At the ML-r2SCAN+rVV10 with HSE06 band edges level, hexagonal CaP (101̄0) covered by monoclinic LaTaO₄ (001), coincidence cell 2 shows a conduction band lineup (LaTaO₄ measured from CaP) of 0.11 eV.

At the ML-r²SCAN level, MgHfGeO₅ (Cc) shows a maximum thickness-mode electromechanical coupling coefficient k_t² of 3.17 %.

At the ML-r²SCAN level, BaZn6Ge (P4/mmm) shows a solar absorptance at zero transmittance of 32.4 %.

At the ML-HSE level, CsCeIn₂Cl₆ (R3) shows a predicted smallest valence-to-conduction band separation at the same k-point of 4.05 eV.

According to ML-r²SCAN, MgV₁₀Cu₇ (C2/m) has a DOS at the Fermi level (SOC included) of 0.70 per eV per atom.

At the ML-r²SCAN level, CrNiAgRu (Pmm2) shows an interband contribution to ε2 at 0.75 eV of 68.

At the ML-r2SCAN+rVV10 level, BaCaZnMg (R3m) shows a ρλ product along the least favorable axis of 29.5 ×10⁻¹⁶ Ω m².

According to ML-r2SCAN+rVV10 shifted to the HSE06 gap, N₁₀H₁₂F₄ (P2₁/c) has a lowest photon energy with direct absorption coefficient α_dir ≥ 1 μm⁻¹ of 5.99 eV.

At the ML-r²SCAN level, Pd₃Cu₂ (R3̄m) shows an elastic stiffness constant C11 of 288 GPa.

At the ML-r2SCAN+rVV10 level, C₃H₆LiO₇As (Cm) shows a highest long-wavelength LO phonon frequency ωLO of 3486 cm-1.

According to ML-r2SCAN+U, Ni₃Mn(VO₄)₄ (Pm) has an elastic stiffness constant C12 of 47 GPa.

At the ML-r²SCAN level, Ti₃VMn₈ (Cm) shows a predicted SOC-corrected band gap of 0.00 eV.